Estimates, from a fitted model

For each compound: ML-estimated static dielectric constant; ML-estimated Young's modulus [GPa]; ML-estimated highest phonon frequency [cm⁻¹]; ML-estimated shear modulus μ [gigapascals]; ML-estimated thermal conductivity [W/(m K)]
MgF1.95Cl0.05, 5.3 130 535 52 14
barium magnesium sulfide (Ba4MgS5), 12.4 65 297 25.8 1.6
zinc zirconium nitride (ZnZrN2), 35.2 230 691 88 7.4
Mn4Te6H2S2O23 [C2/c, monoclinic], 11.7 60 1424 24.5 1.2
Ca5C6Se2N6O12, 7.7 54 2035 21.2 2.3
sodium magnesium vanadium selenide (NaMgVSe4), 9.7 25 380 9.8 1.1
Ca0.71Mn0.29CO3, 8.3 90 1478 35.8 2.7
Ca2Mg2P2O [I4/mmm, tetragonal], 18.5 120 463 52 2.9
Ca4BiB3O10 [Cm, monoclinic], 14.9 100 1268 37.4 1.7
Ba2Yb0.94Dy0.06NbCe0.018O6.04, 34.6 180 760 72 2.9
LiBrO3 [R3m, rhombohedral], 6.8 46 837 18.6 1.5
vanadium molybdenum iridium oxide (VMoIrO6), 24.5 190 832 76 6.7
CsLa0.04Nd0.96Nb2O7, 61 130 913 49.4 1.0
NiBCrO4, 8.8 240 1175 95 7.4
K3AgP2O7, 7.4 44 1115 17.6 1.1
Co5O28P2S6Sr6, 8.5 74 1219 29.8 1.7
Ho3(BO3)S3, 15.6 120 1036 46.8 2.4
Co3Lu7IO13, 14.1 160 682 62 3.0
CoSbPt3O10, 12.1 210 750 82 15
F4Mn, 5.5 42 692 18.2 2.7
cerium samarium oxide (Ce0.83Sm0.17O1.925), 23.1 210 536 80 6.7
vanadium nitride (V3N5), 21.0 240 876 97 15
tin calcium sulfide (Sn0.04Ca0.96S), 10.7 100 253 42.1 7.8
lead tin titanium oxide (PbSn0.48Ti0.52O3), 799 130 701 53 2.4